CeCoSi in Pnma, No. 62, (210) surface by ML-r²SCAN -> workfunction 3.13 eV
LaAl0.75Y0.25O3/silver tantalate heterojunction grown on Ba0.5Ca0.5HfO3(001) by an ML model of a dielectric-dependent hybrid+SOC (remark: this method failed a lab check) -> valence band discontinuity ΔEv (positive if higher in the first layer) -0.54 eV
Nb3SbTe4MoS7 in Immm, No. 71 by ML-HSE -> predicted band gap 0.00 eV
ordered Pa3In0.5Ga0.5N6 in Cmc21, No. 36 by ML-r²SCANh -> electronic part of the relative permittivity (εel) 8.6